an ML model of the study of a defect (r²SCAN, against HSE06's band edges) gives an Oᵢ center in orthorhombic CaTiO₃ (Pnma) (remark: further charges may be stable) a defect formation energy E_f (E_F at midgap, most favorable chemical potentials) of 2.73 eV. ML-G0W0 with spin-orbit coupling predicts that monoclinic ordered BeSiSb₀.₅As₁.₅ (C2) has an estimated band gap of 1.41 eV. ML-r²SCAN with HSE06's shift gives amorphous Al₂₈Si₅.₉Hf₄.₇La₃.₈O₃₅.₂N₂₂.₅ (remark: a learned potential made the glass; this method failed a lab check) an estimated E_Tauc of 4.51 eV. ML-r²SCAN gives crystalline Ta3ZrN4 on amorphous Al2O3 with 2 O/nm² between them (remark: a learned potential made the glass; this method failed a lab check) an effective workfunction Φ_eff of 5.35 eV. an ML model of a learned potential predicts that amorphous Si-Y-Ta-O (cation ratio Si:Y:Ta = 55:40:5) has a dens. of 3.80 g/cm^3. ML-r²SCAN gives tetragonal Na₅CrO₄ (I4/mmm) an electron effective mass m* of 2.26 mₑ. ML-HSE06 with spin-orbit coupling predicts that trigonal AlGeSe (P3̄m1) has an estimated band gap of 1.05 eV. ML-r²SCAN+rVV10 with HSE06 band edges gives the In (101)/C (111) (diamond type) interface an electron barrier height of 3.78 eV. ML-r²SCAN gives monoclinic CsLuYAsO₆ (C2) a shear modulus μ of 33.1 GPa. ML-r²SCAN+rVV10 with HSE06 band edges gives a cubic PbTe (111)/cubic BaO (100) stack a valence band lineup (PbTe measured from BaO) of 1.25 eV. ML-r²SCAN+rVV10 with HSE06 band edges predicts that fcc Au (100)/cubic Ag₂O (110) (remark: this method failed a lab check) has an electron barrier height of 0.42 eV. ML-r²SCAN gives rhombohedral Mg₈InBi₆ (R3̄) (remark: without LO-TO splitting) a maximum zone-center phonon frequency (no LO-TO splitting) of 235 1/cm. ML-HSE gives cubic BiRhTe (P2₁3) a formation energy of -0.49 eV/atom. ML-r²SCAN predicts that rhombohedral Sr₂AgAu₄Ga₃ (R3̄m) has a formation energy of -0.54 eV/atom. ML-r²SCAN gives amorphous cobalt-zirconium (78 at.% Co and 22 at.% Zr) (remark: a learned potential made the glass) a formation energy E_f of -0.04 eV/atom. ML-HSE gives a Ni_Cu center in cubic ordered Cu₃Ta₀.₅Nb₀.₅Se₄ (F4̄3m) (remark: further charges may be stable) a transition level ε(+/0) measured from the VBM of 0.36 eV. ML-r²SCAN with HSE06 band edges gives Hf vacancy in HfZrO4 (Cmmm) (remark: further charges may be stable) a transition level ε(0/-) measured from the VBM of 1.13 eV. ML-r²SCAN with HSE06 band edges predicts that the interface between FePt and Si (110), with B segregation (remark: this method failed a lab check) has an electron barrier height of 0.76 eV. ML-GGA-PBEsol gives tetragonal Sc₃Cu₅ (P4/mmm) a shear modulus μ of 41.7 GPa. ML-r²SCAN gives tetragonal Na₁₀Nb₅As₂P₃N₂₀ (I4̄) an electron effective mass m* of 1.81 mₑ. ML-r²SCAN+rVV10 predicts that amorphous Si50N46O4 at 2.690 g/cm³ (remark: a learned potential made the glass) has a formation energy E_f of -0.96 eV/atom. ML-r²SCAN+rVV10 predicts that tetragonal Lu₅Hf₃Si₄ (P4₂/n) has a shear modulus μ of 65 GPa. an ML model of the study of a defect (r²SCAN+rVV10, against HSE06's band edges, with one trapped carrier's self-interaction removed) gives I on Se's site in HgZn3Se4 (Pmn21) (remark: further charges may be stable) a defect formation energy E_f (E_F at midgap, most favorable chemical potentials) of 0.86 eV. ML-r²SCAN predicts that Sb3Ca on amorphous SiO2 (remark: a learned potential made the glass) has a work of separation with slabs frozen at the interface geometry of 0.87 J/m². ML-r²SCAN predicts that an amorphous SiO₂/HfO₂ stack with an oxide layer whose cations are 75% barium and 25% technetium (remark: a learned potential made the glass; this method failed a lab check; the HfO2 is largely crystalline) has a shift in threshold voltage of -1.055 V. ML-r²SCAN+rVV10 with HSE06 band edges predicts that a hexagonal CdSe (112̄0)/orthorhombic PbBr₂ (100) stack has a valence band lineup (CdSe measured from PbBr₂) of 1.08 eV. ML-r²SCAN gives the (010) surface of Zn2PtTi2O8 (C2/m) a surface energy σ of 1.22 J/m². ML-r²SCAN gives orthorhombic La₃Ni₂Si₂As (Cmcm) a shear modulus μ of 38.3 GPa. ML-DD-r²SCANH with spin-orbit coupling predicts that triclinic BaIn₃SnP₅ (P1) has an estimated band gap of 1.28 eV. ML-r²SCAN+rVV10 gives Fd-3m HfW2(111) on P42/mnm ZnF2(100), fit 2 (remark: this method failed a lab check) a work of separation of 3.17 J/m². ML-r²SCAN+U predicts that the (110) face of monoclinic NiMgV₄O₁₂ (C2) has a surface energy σ of 0.55 J/m². ML-r²SCAN gives the (0001) face of hexagonal SrIn₂AsP (P6₃mc) (from the bulk band edges) an ionization potential of 4.54 eV.